Machine-learning estimates, not calculations

α-quartz O₂Si, C–N defect pair (C_O–Nᵢ)
functional: ML-estimated DFT-HSE06
remark: shallow levels aren't counted
(+2/+1) thermodynamic transition level above the valence band edge: 0.98 eV

m-HfO₂, Ag–N defect pair (Ag_Hf–Nᵢ)
functional: ML-DFT-HSE06
remark: shallow levels aren't counted
(0/−1) thermodynamic transition level above the valence band edge: 2.12 eV

4H-SiC [P63mc], Bi on C's site next to interstitial Fe
functional: ML-estimated DFT-HSE06
remark: shallow levels aren't counted
(+1/0) thermodynamic transition level above the valence band edge: 2.46 eV

α-Al₂O₃, Re–K defect pair (Re_Al–Kᵢ)
functional: estimated DFT-HSE06
remark: shallow levels aren't counted
(+4/+3) thermodynamic transition level above the valence band edge: 0.89 eV

zinc-blende AsGa [F-43m, cubic], W–Y defect pair (W_Ga–Y_Ga)
functional: estimated DFT-HSE06
remark: shallow levels aren't counted
(+3/+2) thermodynamic transition level above the valence band edge: 0.17 eV